Surrogate-model predictions

Within ML-predicted r²SCAN+rVV10, the ZnO(112̄0)/KGa₃(112) interface is found to have a work of separation of 0.97 J/m². Within ML-predicted r²SCAN+rVV10, Fm-3m ScSb(100) on R-3m CuGaO2(01-12) (remark: this method failed a lab check: work of separation) is found to have a work of separation of 0.84 J/m². Within ML-predicted r²SCAN+rVV10, the FeSi₂(010)/TeO₂(100) interface is found to have a work of separation of 1.82 J/m². a film of Nb(110) on olivine-type BeAl₂O₄(101) was studied in ML-predicted r²SCAN+rVV10 (remark: this method failed a lab check: a work of adhesion's change between two substrates), where its work of separation equals 2.08 J/m².